Be7Zn4InSe12 (Cc) was studied in ML-r2SCAN, where its shear modulus equals 36.4 GPa.

The point defect V_Zn^× in ZnGa2SnP4 (I-42m) (at the Zn-rich extreme) was studied in ML-r2SCAN, where its formation energy equals 3.56 eV.